Within ML-DFT-r2SCAN, Sc2TiSnO6 (space group P-3c1) (at 300 K) is found to have a kL (no isotope scattering) of 3.5 W m⁻¹ K⁻¹. Within ML-DFT-r2SCAN, monoclinic La2Ge2Pt (space group C2/m) is found to have a bare plasma frequency ωpl of 2.16 eV. Al2O3-Sc2O3-SiO2 glass (molar ratio 77.8:7.4:14.8) was studied in an ML model of a learned potential, where its dens. equals 2.95 g cm⁻³. Within ML-r²SCAN+rVV10, trigonal PtNb2Se6 (space group P-3m1) is found to have a formation energy per atom of -0.77 eV/atom. Within ML-r²SCAN+rVV10 with HSE06 band edges, Sr3V2O8(0001) [R-3m]/Si2N2O(010) [Cmc2_1] is found to have a ΔEv (Sr3V2O8 relative to Si2N2O) of -1.57 eV. Within ML-DFT-r2SCAN, the Al_Zn + Zn_Al antisite pair in tetragonal AlZnPtRh (space group P4mm) (charge: 0) is found to have a swap energy ΔE_swap for two nearby atoms of 0.09 eV. Within ML-DFT-r2SCAN, monoclinic Ga2Mg3Ba2 (space group C2/m) is found to have a bulk modulus of 29.0 GPa. Within ML-r²SCAN+rVV10, rhombohedral PaAc2TlS6 (space group R3) (remark: without LO-TO splitting) is found to have a maximum zone-center phonon frequency (no LO-TO splitting) of 324 cm^-1.